Task: estimate the ML-r2SCAN result for the (1 2 0) surface plane of CaRhSc in Pbcm.
Answer: workfunction 2.96 eV

Task: estimate the ML-r2SCAN result for amorphous Si55Ta24Sc14Ti7 oxynitride with 14% N (remark: a learned potential made the glass).
Answer: formation energy per atom -2.73 eV per atom

Task: estimate the ML-r2SCAN result for MgZn12FeSb42Mo20 in Cc.
Answer: bulk modulus K 90 GPa

Task: estimate the ML-HSE06 with spin–orbit coupling result for In0.1875Al0.75Ga0.0625As/GaAs on AlAs(001) (remark: this method failed a lab check).
Answer: valence band step from GaAs to In$_{0.1875}$Al$_{0.75}$Ga$_{0.0625}$As -0.38 eV